Na3RbS2 (011) (Ibam) with a tetragonal Sr2ZnN2 (110) overlayer, coincidence cell 2 by ML-r²SCAN+rVV10 with HSE06 band edges → valence band lineup (Sr2ZnN2 measured from Na3RbS2) 1.2 eV
Ni43Fe41Al3B13 amorphous alloy by ML-r²SCAN (remark: a learned potential made the glass) → ΔE_form 0.0 eV per atom
AgBiP2S6 (space group P-1), (1-21) surface, from the bulk band edges by ML-r²SCAN+rVV10 → VBM depth below vacuum 6.0 eV
two-layer IrNiTe4 by ML-r²SCAN+rVV10 (remark: this method failed a lab check) → work of separation 0.75 J/m²
SrIr2TiC (space group Cmcm, No. 63) by ML-r²SCAN → shear modulus 57 GPa
Sc2MoGa5 (space group I4mm, No. 107), (1 1 2) facet by ML-r²SCAN → electron work function 4.0 eV
CdMn3O7 (space group R-3, No. 148) by ML-r²SCAN+U+rVV10 → ΔEf -1.7 eV per atom
NbRuGa (space group Pmmn, No. 59), (0 0 1) facet by an ML model of the study of adsorption in HSE06 (starting from r²SCAN's structures) → E_ads of OH (HSE06) -0.4 eV